Machine-learning estimates, not calculations

We ran surrogate r2SCAN+rVV10 on Fm-3m MgO(100) on Fm-3m NaI(100) and found that its ideal work of separation (W_sep) is 0.3 J/m^2.

We ran surrogate r2SCAN+rVV10 on the L12 ScRh3(111)/cubic Si(110) interface (remark: this method failed a lab check: work of separation) and found that its ideal work of separation (W_sep) is 3.9 J/m^2.

When the trirutile MgTa2O6(100)/rhombohedral B(10-11) interface is calculated with surrogate r2SCAN+rVV10, the ideal work of separation (W_sep) is 2.2 J/m^2.

When the cubic BeSe(111)A/rhombohedral Sb2Te2Se(0001) interface is calculated with surrogate r2SCAN+rVV10, the ideal work of separation (W_sep) is 0.3 J/m^2.

We ran surrogate r2SCAN+rVV10 on the cubic AlSb(111)B/cubic GaSb(111)B interface and found that its ideal work of separation (W_sep) is 1.5 J/m^2.

When a film of Zn(0001) on SrF2(110) (fluorite structure) is calculated with surrogate r2SCAN+rVV10 (remark: this method failed a lab check: a work of adhesion's change between two substrates), the separation work is 0.4 J/m^2.

We ran surrogate r2SCAN+rVV10 on I-42d MgSiAs2(100) on F-43m InP(110) and found that its ideal work of separation (W_sep) is 1 J/m^2.

When the fcc Pd(111)/L21 Co2MnSn(110) interface is calculated with surrogate r2SCAN+rVV10, the ideal work of separation (W_sep) is 4.1 J/m^2.

We ran surrogate r2SCAN+rVV10 on the cubic BaF2(111)/cubic Si(100) interface and found that its ideal work of separation (W_sep) is 0.9 J/m^2.

We ran surrogate r2SCAN+rVV10 on the orthorhombic perovskite SrRuO3(010)/cubic ZnS(110) interface (remark: this method failed a lab check: work of separation) and found that its ideal work of separation (W_sep) is 0.6 J/m^2.

We ran surrogate r2SCAN+rVV10 on the orthorhombic IrSi(101)/cubic CsPbF3(100) interface (remark: this method failed a lab check: work of separation) and found that its ideal work of separation (W_sep) is 0.9 J/m^2.

We ran surrogate r2SCAN+rVV10 on a film of Cu(001) on Mo2C(101) (ζ-Fe2N structure) (remark: this method has passed no lab check, and failed one on pairs that react) and found that its separation work is 3.2 J/m^2.

We ran surrogate r2SCAN+rVV10 on the tetragonal Ni3P(110)/orthorhombic TiGe2(001) interface and found that its ideal work of separation (W_sep) is 2.7 J/m^2.

We ran surrogate r2SCAN+rVV10 on the delafossite PtCoO2(11-20)/fcc Cu(100) interface and found that its ideal work of separation (W_sep) is 2.3 J/m^2.

We ran surrogate r2SCAN+rVV10 on Pnma Nb2C(100) on Fm-3m CrN(100) (remark: this method failed a lab check: work of separation) and found that its ideal work of separation (W_sep) is 2.4 J/m^2.

When a film of Pd(001) on GeO2(100) (rutile structure) is calculated with surrogate r2SCAN+rVV10 (remark: this method failed a lab check: a work of adhesion's change between two substrates), the separation work is 0.8 J/m^2.